- Sr₂CaSi₉Sb₁₂ (C2/m, #12): ML-r²SCAN+rVV10 estimated Eg 0.38 eV